Neural-network predictions for possibly hypothetical materials (not calculations):

ML-r²SCAN run on GaAu4La2Ge3 (P-4m2) finished: Debye velocity = 2.04 km/s
ML-r²SCAN run on MgTiO3 (R3c) finished: Debye velocity = 5.47 km/s
ML-r²SCAN run on W2Pd2MgSr (P-3m1) finished: Debye velocity = 2.36 km/s
ML-r²SCAN run on Ni6V3Ge2 (Im-3m) finished: Debye velocity = 3.77 km/s